Properties predicted by machine learning for possibly hypothetical materials (not simulated directly).

When Hf5C4H (space group #87) is calculated with ML-DFT (r2SCAN), the resistivity ρ at 300 K is 17 μΩ-cm. We ran ML-DFT (r2SCAN) on HfNa2Se2S (space group #12) (remark: without LO-TO splitting) and found that its highest-frequency Γ mode without LO–TO splitting is 289 cm-1. When the BaSnO3–PbTiO3 heterointerface, pseudomorphic on KTaO3(001) is calculated with an ML model of a dielectric-dependent hybrid + SOC (remark: this method failed a lab check), the Ev(BaSnO3) - Ev(PbTiO3) is -1.7 eV. When 1L-BiOBr supported on ZrSiTe is calculated with ML-r2SCAN+rVV10, the unrelaxed work of adhesion is 0.2 J m-2. When NaCaGdF6 (space group P3) is calculated with ML-DFT (r2SCAN), the low-frequency dielectric constant is 10. We ran ML-r2SCAN+U on LaBiFe6(BO3)8 (space group P2) and found that its valence-band hole effective mass is 4 m_0. When Nb2YLuO8 (space group #119) is calculated with ML-DFT (r2SCAN), the CBM effective mass is 1.0 m_0. We ran ML-DFT (r2SCAN) on Sr2MgMoO6 (space group Fm-3m) and found that its low-frequency dielectric constant is 27. When Ni2Hf5Sr3O15 (space group #1) is calculated with ML-DFT (r2SCAN), the r2SCAN electronic dielectric constant is 4.2. When La3MgGe21Au7 (space group #38) is calculated with ML-DFT (r2SCAN), the bulk modulus K is 81 GPa. We ran ML-r2SCAN with HSE06 band edges on the point defect In_Be in chalcopyrite BeGeAs2 (in the growth that favours it most) (remark: further charges may be stable) and found that its energy of defect formation with the Fermi level at the gap centre is 0.7 eV. We ran ML-r2SCAN with HSE06 band edges on LaRh3 on 6H-SiC(0001) (remark: this method failed a lab check) and found that its n-type barrier height is 1.2 eV.